Machine-learning estimates, not calculations

Pbcn dimolybdenum carbide (010)/Fm-3m silver(100) junction by surrogate r2SCAN+rVV10 → interface separation energy 2.65 J/m²
Fm-3m lutetium monosulfide (100)/P213 iron monosilicide (110) junction by surrogate r2SCAN+rVV10 (remark: this method failed a lab check: work of separation) → interface separation energy 2.33 J/m²
Pm-3m YPd3(111)/Pmmn Ag3Sn(001) junction by surrogate r2SCAN+rVV10 → interface separation energy 2.61 J/m²
R-3m RbDyS2(0001)/P4/mmm potassium tetrachloropalladate(II) (100) junction by surrogate r2SCAN+rVV10 → interface separation energy 0.74 J/m²